Surrogate-model predictions

| formula | space group | system | method | remark | result |
|---|---|---|---|---|---|
| zinc-blende AlAs | - | mobile interstitial Be in charge state 0 | surrogate HSE06 | - | migration barrier 0.97 eV |
| HfSiO4 | I41/amd | As_O-Nb_Hf complex | ML-estimated HSE06 | - | fixed-charge binding energy for As_O(+5) + Nb_Hf(+1) → As_O–Nb_Hf(+6) -1.36 eV |
| α-Al2O3 | - | P_Al substitution next to a missing O atom | estimated HSE06 | - | reaction energy gain for P_Al(-3) + v_O(0) → P_Al–v_O(-3) 2.64 eV |
| Si-I | - | vacancy of Si next to interstitial Cr | ML-predicted HSE06 | - | binding energy of the pair in charge state 0 2.44 eV |
| rhombohedral LaAlO3 | - | Sr on the La sublattice as a nearest neighbour of the Cd-on-La substitution | surrogate HSE06 | - | binding energy (attraction positive) for Cd_La(+1) + Sr_La(-1) → Cd_La–Sr_La(0) 0.39 eV |
| InGaZnO4 | P2/m | Be_Ga-Sn_Ga complex, an ordered alloy | ML-predicted HSE06 | - | binding energy (positive if they attract) (Fermi level at the valence band's top) -0.08 eV |
| 4H-SiC | - | Au substituting for Si directly beside the Mg_C substitutional defect | ML-estimated HSE06 | - | binding energy of the -1 complex 2.68 eV |
| baddeleyite-type HfO2 | - | La on the Hf sublattice in the first coordination shell of interstitial O | ML-HSE06 | shallow levels aren't counted | thermodynamic +1/0 level above the valence band 1.22 eV |